# Predictions of a model fitted to DFT for real and hypothetical materials (not calculations)

Within ML-r2SCAN meta-GGA, amorphous Al51La29Mg11Ti9 oxide (remark: a learned potential made the glass) is found to have an estimated E_g including tail states of 3.6 eV.